# Properties predicted by machine learning for known or invented materials (not calculations)

ML-r2SCAN meta-GGA gives orthorhombic Al2GeS4 [No. 66] a static dielectric constant of 54.

ML-r2SCAN+U and HSE06 gives triclinic ZnFe(CO3)2 [No. 2] a static dielectric constant of 9.

ML-r2SCAN+U and HSE06 predicts that monoclinic KSb3O8 [No. 12] has a static dielectric constant of 10.

ML-r2SCAN meta-GGA predicts that hexagonal Sr2IrTaO6 [No. 194] has a static dielectric constant of 22.

ML-r2SCAN and r2SCAN+rVV10 gives rhombohedral KPuS2 [No. 166] a static dielectric constant of 12.

ML-r2SCAN meta-GGA predicts that LaNdO3 [R-3] has a static dielectric constant of 19.

ML-r2SCAN meta-GGA gives monoclinic SnON [No. 12] a static dielectric constant of 13.

ML-r2SCAN and r2SCAN+rVV10 gives monoclinic LiBaLuS3 [No. 12] a static dielectric constant of 14.

ML-r2SCAN meta-GGA predicts that monoclinic RbCO2P5 [No. 9] has a static dielectric constant of 5.9.

ML-r2SCAN and HSE06 predicts that monoclinic As3P2Pb5Au5O20 [No. 11] has a static dielectric constant of 16.

ML-r2SCAN+U and HSE06 predicts that Zn2Mo3O8 [P63mc] has a static dielectric constant of 13.

ML-r2SCAN and r2SCAN+rVV10 gives rhombohedral LiIn2Ga2P5 [No. 148] a static dielectric constant of 16.

ML-r2SCAN+rVV10 predicts that tetragonal NaIn5Te8 [No. 111] has a static dielectric constant of 12.

ML-r2SCAN meta-GGA gives monoclinic LiGaTiGeO6 [No. 8] a static dielectric constant of 21.

ML-r2SCAN+U and HSE06 predicts that orthorhombic Sr2Sc2O5 [No. 74] has a static dielectric constant of 17.

ML-r2SCAN and r2SCAN+rVV10 predicts that rhombohedral CsPrS2 [No. 166] has a static dielectric constant of 12.

ML-r2SCAN+rVV10, with HSE06's ε∞ predicts that CuMgCdInSe4 [I-4] has a static dielectric constant of 9.

ML-r2SCAN meta-GGA gives CdAuF5 [P-1] a static dielectric constant of 5.5.

ML-HSEsol gives orthorhombic CdTe [No. 23] a static dielectric constant of 11.

ML-r2SCAN meta-GGA gives monoclinic C6H9Cl3O3 [No. 4] a static dielectric constant of 3.7.

ML-r2SCAN+U gives orthorhombic Tb2In3Co3O12 [No. 70] a static dielectric constant of 16.

ML-r2SCAN and r2SCAN+rVV10 gives tetragonal MgHg2CdSe4 [No. 121] a static dielectric constant of 15.

ML-HSEsol predicts that Zn2CdSi3P6 [P21] has a static dielectric constant of 11.

ML-r2SCAN meta-GGA predicts that monoclinic Rb2K2ZrPo4 [No. 4] has a static dielectric constant of 8.